Estimated by a model fitted to DFT

Crystal	Symmetry	System	Theory	Result
SiC	-	+2 state of N on Si moving with a neighbouring V_Si, 3C	estimated r2SCAN	hopping barrier for long-range diffusion 7.01 eV
α-quartz SiO2	-	interstitial N [+1]	ML-estimated r2SCAN	activation energy for migration 1.58 eV
zinc-blende GaAs	-	Mn atom at an interstitial site in the +3 charge state	ML-HSE06	migration energy 0.89 eV
ZnTe	F-43m	mobile interstitial Ti carrying total charge +4, zinc-blende	surrogate r2SCAN	energy barrier for diffusion (excluding formation) 1.42 eV
rutile tin dioxide	-	interstitial vanadium diffusion, +5 charge state	ML-estimated DFT-r2SCAN	migration barrier 0.64 eV
bixbyite Sc2O3	-	S interstitial carrying total charge +2	surrogate HSE06	migration barrier 1.67 eV
polar orthorhombic HfO2	-	Hf-site Cd with an adjacent Hf vacancy [-6]	ML-r2SCAN	energy barrier for diffusion (excluding formation) 2.3 eV
Si3N4	-	mobile interstitial Ti with charge 0, β-phase	ML-estimated HSE06	migration barrier 0.66 eV
CaF2	Fm-3m	N migration by the vacancy mechanism, fluorite-type, on F's site, paired with a vacancy of F, charge -1	ML-r2SCAN	rate-limiting migration barrier 1.43 eV
Ge	-	-1 state of the Pd_Ge-V_Ge pair, diamond-cubic	estimated r2SCAN	energy barrier for diffusion (excluding formation) 0.8 eV
silicon	-	I substituting Si and migrating via a Si vacancy with charge +2	surrogate HSE06	diffusion barrier 2.07 eV
TiO2	-	F_i(+1), rutile	ML-r2SCAN	hopping barrier for long-range diffusion 1.55 eV
bulk 2H-tungsten diselenide	#194	vanadium hopping between interstitial positions, charge state 0	estimated r2SCAN	migration barrier 1.48 eV
Al2O3	-	C on interstitial sites, q = 0, θ-phase	estimated r2SCAN	activation energy for migration 1.53 eV
Y3Al5O12	Ia-3d	+4 state of the interstitial C atom, garnet	ML-predicted r2SCAN	diffusion barrier 1.44 eV
BAs	F-43m	vacancy-assisted Hf on B sites (with V_B) with charge -1, zinc-blende	ML-predicted r2SCAN	migration enthalpy 3.58 eV